| Compound | Space group | Functional | Result |
|---|---|---|---|
| Ca3TaN3 | Cmcm | ML-r2SCAN | phonon cutoff frequency 815 1/cm |
| NaScBr4 | P212121 | ML-r2SCAN+rVV10 and r2SCAN | effective mass of the electron polaron 14 m0 |